Estimates only: a machine-learned model predicted what each named method would give, and no value below is a calculation or measurement. Some random noise has been added.

The ML-estimated r2SCAN+rVV10 functional places the relaxed separation work for an interface holding a sheet density of 9.7e14 N atoms per cm² between K(110) and calcium hexaboride-type YB6(111) (remark: this method has passed no lab check, and failed one on pairs that react) at 1.6 J/m².
Estimated segregation energy (dopant energy at the best interface site minus that inside the semiconductor) for Zn at a site normally held by Ge at the AuCu (relaxed from COD 9004223)/Ge(001) interface (remark: an idealized interface) (ML-estimated r2SCAN): -1.2 eV.
Q: What is the ML-estimated r2SCAN separation energy per unit area (after relaxation, impurity kept on the side that minimizes the energy) for Au(001) on X2 oxyorthosilicate-type Y2SiO5(-111) with 4.0 C atoms per square nanometre where the two meet (remark: not checked against measurements)? A: 0.3 J/m².
For a single Ti interstitial paired with the Se-on-C substitution at nearest-neighbour distance in 4H-SiC, the ML-estimated HSE06 pair binding energy (neutral charge states, negative if unbound) is 0.3 eV.
Using ML-estimated HSE06, we find that the pair binding energy (neutral charge states, negative if unbound) for an extra Zr atom between lattice sites immediately neighbouring the Be_Ga substitutional defect in GaAs is 1.9 eV.
Based on ML-estimated HSE06, the association energy (energy released on pairing, with all species neutral) for an interstitial H atom next to Sb substituting for Ga in zinc-blende GaP is estimated at 0.8 eV.
Modelling the nearest-neighbour configuration of a single Zr atom replacing C and the N interstitial in diamond with ML-estimated HSE06, one finds that the neutral complex binding energy is about 2.09 eV.
Going by ML-estimated r2SCAN+rVV10, the relaxed work of separation (cost per unit area of detaching the film, with the impurity on the more favourable face) for Ag(001)/IrO2(101) (rutile structure) with 1.2e15 atoms/cm² of C between film and substrate (remark: this method has passed no lab check, and failed one on pairs that react) should be 0.41 J/m².
If you need the segregation energy (negative when the best interface site is more stable than a site inside the semiconductor) for Ge on a host lattice site at the buried interface of SrGe-covered Si(110) (remark: an idealized interface), ML-estimated r2SCAN gives 0.1 eV.
Property: segregation energy; system: the Ru interstitial at the interface of Ge(111) with an overlayer of Y (remark: an idealized interface); ML-estimated r2SCAN value: -1.9 eV.
Q: What is the ML-estimated HSE06 pair binding energy for one Bi atom in place of a host Ti atom next to the Ti monovacancy in rutile TiO2 (remark: all defects neutral)? A: 2.89 eV.
Turning to the N4V cluster in Ge (Fd-3m), the ML-estimated HSE06 total binding energy (energy released on assembling the neutral cluster from isolated neutral defects) amounts to about 7.55 eV.
Q: What is the ML-estimated r2SCAN segregation energy (final minus initial energy as the dopant leaves the semiconductor interior for the best interface site) for a substitutional As atom at the plane of contact between Pb (fcc) and Si(110) (remark: an idealized interface)? A: -1.4 eV.
With ML-estimated r2SCAN, the solute segregation energy (energy with the dopant at its preferred interface site less that with it in the semiconductor) for the C_Si substitutional defect at the junction of ZrGe2 and SiGe(001) (remark: an idealized interface) is 0.3 eV.
For the Na(110)/N-ended TaN(0001) (tungsten carbide structure) interface with 11.8 atoms of B per square nanometre (remark: not checked against measurements), the impurity-modified work of separation at the ML-estimated r2SCAN level of theory is about 1.4 J/m2.
If you need the work of separation (relaxed, with the impurity staying on whichever surface gives the lower energy) for Sn(100) deposited over 0.70 ML of Cl on anti-anatase-type Mo2N(100) (remark: this method has passed no lab check, and failed one on pairs that react), ML-estimated r2SCAN+rVV10 gives 0.30 J/m2.
According to ML-estimated HSE06, the pair binding energy (energy of the isolated neutral defects minus that of the neutral pair) for an empty Se lattice site immediately neighbouring an added Zn atom on top of the layer in monolayer MoSe2 equals 2.69 eV.
